Estimates, from a fitted model

Columns: ML-estimated volume per atom [Å³ per atom]; ML-estimated Young's modulus [GPa]; ML-estimated formation enthalpy [eV/atom]
Pr<sub>6</sub>Na<sub>2</sub>B<sub>3</sub>SbO<sub>17</sub> is 12.96, 120, -3.12
In<sub>4</sub>La<sub>2</sub>Ca<sub>6</sub>Si<sub>6</sub>O<sub>27</sub> is 12.53, 150, -3.11
Pr<sub>5</sub>I<sub>9</sub>C<sub>2</sub> is 35.9, 30, -1.46
SmSe₂ClO₅ is 16.66, 52, -1.84
AgZrAsO<sub>5</sub> is 13.68, 90, -2.14
IrNa<sub>3</sub>Cl<sub>6</sub>O<sub>12</sub> is 16.03, 26, -0.57
Nb<sub>4</sub>Li<sub>2</sub>O<sub>11</sub> is 11.39, 150, -2.82
GaPt5 is 14.92, 190, -0.26